Calculated results with some random noise added

## HfZrO4 (Pc), yttrium atom occupying a zirconium site beside tantalum replacing a hafnium atom, an ordered alloy
approximate HSE06 results
+1/0 charge-state transition energy above the VBM: 0.35 eV

## wurtzite AlN, first-neighbour pair formed by Hf on the Al sublattice and Ca at a site normally held by Al
approximate HSE06 results
energy lowering upon pairing, Ca_Al(+1) + Hf_Al(+1) → Ca_Al–Hf_Al(+2): 0.29 eV

## ZrSiO4 (I41/amd), Al substituting for Si and the La-on-Zr substitution side by side
approximate HSE06 results
E(-1/-2) − E_VBM: 1.15 eV

## beta-Ga2O3, Hf on Ga's site next to a vacancy of Ga
approximate HSE06 results
remark: Hf_Ga–v_Ga can rearrange into a lower defect; v_Ga can rearrange into a lower defect
binding energy of the pair in charge state 0: 0.49 eV

## crystalline InGaZnO4, with Ga and Zn ordered in rows, single Sn atom replacing In adjacent to one N atom in place of a host O atom
approximate HSE06 results
remark: N_O–Sn_In(+5) may not be converged; N_O(+5) may not be converged
binding energy for E_F pinned at the valence band's top: -1.54 eV

## monoclinic HfO2, Sr-on-Hf substitution adjacent to F substituting for O
approximate HSE06 results
remark: at or just beyond a band edge in HSE06
(-1/-2) level measured from the valence band maximum: 5.87 eV

## wurtzite BeO (P63mc), nearest-neighbor pair of Li on the Be site and Li in place of one Be atom
approximate HSE06 results
-1/-2 thermodynamic level (from VBM): 2.39 eV

## Si (Fd-3m), migration of interstitial N, diamond-cubic, charge +1
approximate r2SCAN results
remark: The lowest form's or the saddle's largest moves, in the smaller cell and then in HSE06, add up to over 0.8 Å, so HSE06's value is less sure
energy barrier for diffusion (excluding formation) (along [0 1 1]): 0.95 eV

## α-Al2O3, nearest-neighbor pair of a C_O substitution and carbon replacing an oxygen atom
approximate HSE06 results
remark: C_O–C_O(+6) may not be converged; a level of C_O–C_O may be missing
energy lowering upon pairing, C_O(+3) + C_O(+3) → C_O–C_O(+6): 0.33 eV

## α-quartz SiO2, nearest-neighbor pair of a Ga atom occupying a Si site and C at a Si site
approximate HSE06 results
binding energy of the neutral pair: 1.06 eV

## bulk 2H-WS2, Cl on S's site next to a vacancy of S
approximate HSE06 results
energy released by the reaction Cl_S(+1) + v_S(-1) → Cl_S–v_S(0): 1.03 eV

## bulk 2H-WSe2, vacancy of Se next to a vacancy of Se
approximate HSE06 results
defect-pair binding energy for v_Se(-1) + v_Se(0) → v_Se–v_Se(-1): 0.48 eV

## hexagonal La2O3, Zr on La's site next to interstitial O
approximate HSE06 results
binding energy (Fermi level at mid-gap): 0.89 eV

## hexagonal GaN, complex of substitutional F on the N sublattice and a Sn atom occupying a Ga site
approximate HSE06 results
charge-conserving binding energy for F_N(0) + Sn_Ga(+1) → F_N–Sn_Ga(+1): 1.49 eV

## 4H-SiC, nearest-neighbor pair of a P_Si substitution and oxygen at a carbon site
approximate HSE06 results
neutral binding energy: 1.95 eV

## diamond, complex of oxygen on the carbon site and sulfur replacing a carbon atom
approximate HSE06 results
remark: O_C–S_C(-1) has rearranged away from the named sites; O_C–S_C(-2) has rearranged away from the named sites
thermodynamic -1/-2 level above the valence band: 5.09 eV

## monoclinic ZrO2, tantalum substituting for zirconium paired with the zirconium vacancy
approximate HSE06 results
remark: the host may rearrange around Ta_Zr–v_Zr(0)
transition level below conduction band (0/-3): 2.86 eV

## GeO2, mobile interstitial Zr, q = +2, α-quartz
approximate HSE06 results
remark: At the highest saddle the closed shell isn't the lowest electronic state
migration energy (along [0 0 1]): 2.78 eV

## bixbyite Y2O3, first-neighbour pair formed by Hf at a site normally held by Y and one Si atom in place of a host Y atom
approximate HSE06 results
binding energy of the -2 complex: 0.64 eV

## SrTiO3, interstitially diffusing Pd in the +2 charge state, tetragonal
approximate r2SCAN results
migration energy (in all three dimensions): 3.43 eV

## CdTe, Li interstitial, q = +1, zinc-blende
approximate r2SCAN results
migration barrier (in all three dimensions): 0.3 eV

## sinoite (Si2N2O), Al at a Si site next to substitutional C on the N sublattice
approximate HSE06 results
Fermi-level-dependent binding energy at mid-gap: -0.61 eV

## c-In2O3, nearest-neighbor pair of a vacant In site and Mo replacing an In atom
approximate HSE06 results
reaction energy gain for Mo_In(+1) + v_In(-1) → Mo_In–v_In(0): 3.6 eV

## bulk 2H-MoS2, F on S's site next to interstitial H
approximate HSE06 results
charge-neutral pair binding energy: 1.34 eV